KTl4In5Ge5O20 (P-4); ML-HSE06, of the electrons alone, at long wavelengths; refractive index n 1.92